Values estimated by a neural network for real and hypothetical materials (not calculations).

With ML-r2SCAN, we obtain for amorphous Mg73Ga27 oxide (remark: a learned potential made the glass) a low-frequency dielectric constant of 10.5. Calculations on a-Hf$_{0.68}$Zn$_{0.22}$B$_{0.1}$O$_{1.73}$ with ML-r2SCAN (remark: a learned potential made the glass) yield a low-frequency dielectric constant of 17.1. With ML-r2SCAN, we obtain for a-Al$_{0.38}$Si$_{0.32}$Sr$_{0.3}$O$_{1.51}$ (remark: a learned potential made the glass) a low-frequency dielectric constant of 8.2. With ML-r2SCAN, we obtain for a-Si$_{0.67}$B$_{0.25}$Al$_{0.08}$O$_{1.835}$ (remark: a learned potential made the glass) a low-frequency dielectric constant of 3.82. With ML-r2SCAN, we obtain for amorphous In61Si19Sn13S7 oxide (remark: a learned potential made the glass) a low-frequency dielectric constant of 12.6. Calculations on a-Ta$_{0.52}$Lu$_{0.48}$O$_{2.02}$ with ML-r2SCAN (remark: a learned potential made the glass) yield a low-frequency dielectric constant of 16.7. With ML-r2SCAN, we obtain for a-Ge$_{39}$Se$_{27}$Te$_{34}$ (remark: a learned potential made the glass) a low-frequency dielectric constant of 19.3. With ML-r2SCAN, we obtain for a-Ga$_{16}$S$_{17}$Te$_{30}$Zr$_{37}$ (remark: a learned potential made the glass) a low-frequency dielectric constant of 21.1. Calculations on amorphous Zr53Fe25La22 oxide with ML-r2SCAN (remark: a learned potential made the glass) yield a low-frequency dielectric constant of 22.4. With ML-r2SCAN, we obtain for amorphous Hf78Al22 oxynitride with 37% N (remark: a learned potential made the glass) a low-frequency dielectric constant of 20.7. Calculations on a-Nb$_{0.5}$P$_{0.28}$La$_{0.22}$O$_{2.28}$ with ML-r2SCAN (remark: a learned potential made the glass) yield a low-frequency dielectric constant of 16.1. With ML-r2SCAN, we obtain for amorphous Zn58Mg19Hf16In7 oxide (remark: a learned potential made the glass) a low-frequency dielectric constant of 14.0. Calculations on a-As$_{15}$S$_{58}$Se$_{20}$Si$_{7}$ with ML-r2SCAN (remark: a learned potential made the glass) yield a low-frequency dielectric constant of 6.48. With ML-r2SCAN, we obtain for non-crystalline 98HfO<sub>2</sub>·2GeO<sub>2</sub> (remark: a learned potential made the glass) a low-frequency dielectric constant of 19.0. Calculations on a-N$_{0.62}$H$_{0.38}$ (2.073 g/cm3) with ML-r2SCAN (remark: a learned potential made the glass) yield a low-frequency dielectric constant of 6.12. With ML-r2SCAN, we obtain for a-Si$_{0.65}$Ca$_{0.35}$O$_{x}$N$_{y}$ (N/(N+O) = 0.12) (remark: a learned potential made the glass) a low-frequency dielectric constant of 7.9. With ML-r2SCAN, we obtain for amorphous N26Si39H35 at 1.727 g/cm³ (remark: a learned potential made the glass) a low-frequency dielectric constant of 5.73. With ML-r2SCAN, we obtain for amorphous Si52Ca27Sr21 oxide (remark: a learned potential made the glass) a low-frequency dielectric constant of 8.7. Calculations on a-Ge$_{0.68}$Zn$_{0.24}$Hf$_{0.08}$O$_{1.76}$ with ML-r2SCAN (remark: a learned potential made the glass) yield a low-frequency dielectric constant of 9.3. Calculations on a-Zn$_{0.67}$Ga$_{0.33}$O$_{1.165}$ with ML-r2SCAN (remark: a learned potential made the glass) yield a low-frequency dielectric constant of 12.0. With ML-r2SCAN, we obtain for a-Ge$_{49}$Se$_{31}$Sn$_{20}$ (remark: a learned potential made the glass) a low-frequency dielectric constant of 29.7. With ML-r2SCAN, we obtain for a-Zr$_{0.5}$Bi$_{0.27}$B$_{0.23}$O$_{1.75}$ (remark: a learned potential made the glass) a low-frequency dielectric constant of 20.6. Calculations on a-Al$_{0.89}$Si$_{0.11}$O$_{x}$N$_{y}$ (N/(N+O) = 0.25) with ML-r2SCAN (remark: a learned potential made the glass) yield a low-frequency dielectric constant of 8.8. With ML-r2SCAN, we obtain for amorphous P23Te57S20 (remark: a learned potential made the glass) a low-frequency dielectric constant of 24.8.